Surrogate-model predictions

| compound | functional | remark | work of separation [J/m²] |
|---|---|---|---|
| P6/mmm AlB2(0001) on R-3c LaAlO3(0001) | ML-estimated r2SCAN+rVV10 | this method failed a lab check: work of separation | 0.9 |
| rhombohedral KHoS₂ (0001)/trigonal La₂O₃ (0001) | ML-estimated r2SCAN+rVV10 | - | 0.3 |
| cubic AuZn (110)/trigonal MgO₂H₂ (0001) | ML-estimated r2SCAN+rVV10 | this method failed a lab check: work of separation | 0.4 |
| orthorhombic BaAg₂ (011)/cubic Na₂S (110) | ML-estimated r2SCAN+rVV10 | this method failed a lab check: work of separation | 0.6 |
| tetragonal Sn (100)/cubic YPd₃ (111) | ML-estimated r2SCAN+rVV10 | - | 2.3 |
| Au(001) on Ti2N(110) (anti-rutile structure) | ML-estimated r2SCAN+rVV10 | this method has passed no lab check, and failed one on pairs that react | 3.6 |
| Fm-3m HfC(100) on I4/mcm Hf2Ge(211) | ML-estimated r2SCAN+rVV10 | - | 2.4 |
| P4/mbm KAlF4(001) on Fm-3m BaO(100) | ML-estimated r2SCAN+rVV10 | - | 0.2 |
| palmierite-type Sr₃V₂O₈ (01-15)/rhombohedral Sr₃P₂O₈ (01-12) | ML-estimated r2SCAN+rVV10 | - | 0.9 |
| cubic MgAu (110)/tetragonal CuAl₂ (110) | ML-estimated r2SCAN+rVV10 | - | 2 |
| tetragonal MnIr (112)/cubic ThN (111) | ML-estimated r2SCAN+rVV10 | - | 3.7 |
| cubic TmAu (110)/orthorhombic perovskite BaPbO₃ (121) | ML-estimated r2SCAN+rVV10 | this method failed a lab check: work of separation | 3.5 |
| H-phase Ti₂AlN (0001)/cubic TiIr₃ (100) | ML-estimated r2SCAN+rVV10 | - | 6.3 |
| orthorhombic HfTe₅ (010)/hexagonal PbI₂ (0001) | ML-estimated r2SCAN+rVV10 | this method failed a lab check: work of separation | 0.2 |
| cubic TbHg (100)/cubic HfB₁₂ (111) | ML-estimated r2SCAN+rVV10 | - | 4.1 |
| orthorhombic Nb₃B₄ (001)/rhombohedral RbHoSe₂ (10-11) | ML-estimated r2SCAN+rVV10 | this method failed a lab check: work of separation | 1.3 |
| Pm-3m TbMg(110) on I4/mmm Rb2HgO2(110) | ML-estimated r2SCAN+rVV10 | this method failed a lab check: work of separation | 2 |
| orthorhombic Ba₂ZnBi₂ (011)/α-GaGeTe (0001) | ML-estimated r2SCAN+rVV10 | - | 0.3 |
| hexagonal HfB₂ (11-20)/tetragonal TaAs (103) | ML-estimated r2SCAN+rVV10 | - | 2.5 |
| B2 YbIn (110)/GaSe (0001) (P6₃/mmc) | ML-estimated r2SCAN+rVV10 | this method failed a lab check: work of separation | 0.7 |
| hexagonal WSe₂ (0001)/rhombohedral InSe (0001) | ML-estimated r2SCAN+rVV10 | - | 0.3 |
| cubic Nb₃Pt (100)/NaCl-type LiI (100) | ML-estimated r2SCAN+rVV10 | this method failed a lab check: work of separation | 0.9 |
| tetragonal NbAs (001)/tetragonal Nb₃Si (100) | ML-estimated r2SCAN+rVV10 | - | 4.4 |
| layered hexagonal MgMoN₂ (10-12)/tetragonal Pb₂ZrTiO₆ (110) [perovskite (100)] | ML-estimated r2SCAN+rVV10 | - | 1.9 |